Predictions of a model fitted to DFT for known or invented materials (not calculations):

Q: What does ML-r²SCAN+rVV10 give for Te and Be on each other's sites in Be4Te3Se (space group P-43m) (charge: 0)?
A: The energy to exchange two nearby atoms is 6.86 eV.

Task: estimate the ML-r²SCAN+rVV10 result for the antimony–calcium anti-site defect pair in Cs₂SrCaSb₂ (space group P-4m2, tetragonal) (charge: 0).
Answer: energy to exchange two nearby atoms 3.78 eV

Q: What does ML-r²SCAN+rVV10 give for the terbium–selenium anti-site defect pair in La₄Tb₈ScSn₂Se₆S₃ (space group P4mm, tetragonal) (charge: 0)?
A: The energy to exchange two nearby atoms is 4.76 eV.

Task: estimate the ML-r²SCAN result for the scandium–zirconium anti-site defect pair in ScZr₄S₈ (space group R-3m, rhombohedral) (charge: 0).
Answer: energy to exchange two nearby atoms -0.14 eV

Q: What does ML-r²SCAN give for In and Pt on each other's sites in Pd2PtHgIn2 (space group Pmc21) (charge: 0)?
A: The energy to exchange two nearby atoms is 0.89 eV.

Task: estimate the ML-r²SCAN result for the germanium–zinc anti-site defect pair in barium zinc germanate (BaZnGeO₄) (space group P6₃, hexagonal) (charge: 0).
Answer: energy to exchange two nearby atoms 1.65 eV

Q: What does ML-r²SCAN+rVV10 give for the cadmium–magnesium anti-site defect pair in ordered Mg₀.₂₅Cd₀.₇₅Te (space group I-42m, tetragonal) (charge: 0)?
A: The energy to exchange two nearby atoms is 0.00 eV.

Q: What does ML-r²SCAN give for Ni and Si on each other's sites in MgNi3Si7 (space group R-3c) (charge: 0)?
A: The energy to exchange two nearby atoms is 1.61 eV.